Estimates, from a fitted model

# ML-estimated thermal conductivity k [W m⁻¹ K⁻¹]; ML-estimated bulk modulus [GPa]; ML-estimated formation enthalpy [eV/atom]
MgMn2Te3 is 1.92 35.4 -0.69
Cd0.7Pb0.3F2 is 1.44 80 -2.39
Ir0.95Nd0.05S2 is 11.3 138 -0.53
Cd0.7Zn0.3O is 6.2 138 -1.45
KCo(WO4)2 is 2.51 49.6 -2.07
Sr3CeSiP9Ir13 is 4.18 183 -0.81
Co0.2Ni1.8Si is 13.6 197 -0.50
In2LuSb is 22.8 57 -0.52
yttrium zirconate (Y2Zr2O7) is 2.21 167 -3.84
AgAs2 (P21/c) is 2.52 64 0.00
Ba0.69Sr0.31SnO3 is 3.79 167 -2.58
Li0.79Ag0.21InSe2 is 2.18 36.7 -0.85
ZrTe6 is 8.0 24.0 -0.45
TiAgBi3F14 is 0.62 42.0 -2.55
Na3P7Sn (P21/m) is 1.71 30.4 -0.35
NiGePd (F-43m, #216) is 23.0 163 -0.45
K2AuI4Cl is 0.51 12.8 -0.92
ZnOsTe2 is 6.9 66 -0.27
AsIO2F8 (P21/c) is 1.05 13.0 -1.63
FeC4O4F6 (P-1, #2) is 2.01 16.4 -1.54
CrV2S4 is 3.42 92 -1.10
Er2Nd2Yb2Si6O21 is 3.48 143 -3.53
AgYSe2 is 1.00 54 -1.39
DyIrBi is 4.45 120 -0.74